Surrogate-model predictions

Q: What does ML-r2SCAN+rVV10 give for Fd-3m Si(110) on I41/a CaZnF4(001)?
A: The separation work is 1.1 J m-2.

Q: What does ML-r2SCAN+rVV10 give for CoSn2(100) (I4/mcm) grown on BaCu2Se2(100) (Pnma) (remark: this method failed a lab check: work of separation)?
A: The separation work is 1.4 J m-2.

Q: What does ML-r2SCAN+rVV10 give for C(0001) (P63/mmc) grown on Cr(111) (Im-3m)?
A: The separation work is 0.8 J m-2.

Q: What does ML-r2SCAN+rVV10 give for Ag2F(01-11) (P-3m1) grown on Bi(0001) (R-3m)?
A: The separation work is 0.7 J m-2.

Q: What does ML-r2SCAN+rVV10 give for LuRh2(111) (Fd-3m) grown on TiIr3(100) (Pm-3m)?
A: The separation work is 5 J m-2.

Task: estimate the ML-r2SCAN+rVV10 result for Ti8C5(01-12) (R-3m) grown on LaS(100) (Fm-3m).
Answer: separation work 1.6 J m-2

Task: estimate the ML-r2SCAN+rVV10 result for PbClF(001) (P4/nmm) grown on ZnF2(110) (P42/mnm).
Answer: separation work 0.4 J m-2

Q: What does ML-r2SCAN+rVV10 give for TiS3(001) (P21/m) grown on AgYTe2(001) (P-421m)?
A: The separation work is 0.3 J m-2.

Task: estimate the ML-r2SCAN+rVV10 result for Fe(110) on YVO4(110) (zircon structure) (remark: this method failed a lab check: a work of adhesion's change between two substrates).
Answer: ideal work of separation (W_sep) 1.5 J m-2

Task: estimate the ML-r2SCAN+rVV10 result for RuO2(100) (P42/mnm) grown on MgB4(101) (Pnma) (remark: this method failed a lab check: work of separation).
Answer: separation work 2.8 J m-2

Task: estimate the ML-r2SCAN+rVV10 result for LaGaO3(001) (Pnma) grown on Bi2SiO5(110) (Cmc21).
Answer: separation work 1.4 J m-2

Q: What does ML-r2SCAN+rVV10 give for the interface between Ni(001) and Al-terminated Ta2AlC(0001) (211 MAX structure) (remark: this method has passed no lab check, and failed one on pairs that react)?
A: The ideal work of separation (W_sep) is 4.6 J m-2.

Q: What does ML-r2SCAN+rVV10 give for NbN(10-11) (P-6m2) grown on Ti2GaN(0001) (P63/mmc)?
A: The separation work is 4 J m-2.

Task: estimate the ML-r2SCAN+rVV10 result for Hf(0001) (P63/mmc) grown on Sr3Ti2O7(001) (I4/mmm) (remark: this method failed a lab check: work of separation).
Answer: separation work 1.8 J m-2

Task: estimate the ML-r2SCAN+rVV10 result for Fm-3m Ir(110) on Pnma LaGaO3(110) (remark: this method failed a lab check: work of separation).
Answer: separation work 1.7 J m-2

Q: What does ML-r2SCAN+rVV10 give for La2O3(0001) (P-3m1) grown on Ag2SeO4(001) (Fddd)?
A: The separation work is 0.9 J m-2.

Task: estimate the ML-r2SCAN+rVV10 result for V3B2(201) (P4/mbm) grown on LaGa2(10-11) (P6/mmm).
Answer: separation work 2.8 J m-2

Q: What does ML-r2SCAN+rVV10 give for Ru7B3(11-20) (P63mc) grown on CdAs2O6(10-11) (P-31m) (remark: this method failed a lab check: work of separation)?
A: The separation work is 2.1 J m-2.

Q: What does ML-r2SCAN+rVV10 give for ZrSi(001) (Cmcm) grown on TiO2(101) (I41/amd) (remark: this method failed a lab check: work of separation)?
A: The separation work is 2.1 J m-2.

Task: estimate the ML-r2SCAN+rVV10 result for InGaAs2(100) (P-4m2) [zincblende (110)] grown on Cs2HgO2(001) (I4/mmm).
Answer: separation work 0.3 J m-2

Q: What does ML-r2SCAN+rVV10 give for the interface between Ni(001) and In2O3(11−20) (corundum structure) (remark: this method failed a lab check: a work of adhesion's change between two substrates)?
A: The ideal work of separation (W_sep) is 2.1 J m-2.

Task: estimate the ML-r2SCAN+rVV10 result for the interface between Ir(001) and NiGe(111) (MnP structure) (remark: this method has passed no lab check, and failed one on pairs that react).
Answer: ideal work of separation (W_sep) 4.3 J m-2

Q: What does ML-r2SCAN+rVV10 give for NbN(10-12) (P-6m2) grown on V8N(100) (P42/mnm)?
A: The separation work is 5.1 J m-2.

Q: What does ML-r2SCAN+rVV10 give for I-42m V3S(101) on P42/mnm MoO2(100)?
A: The separation work is 3 J m-2.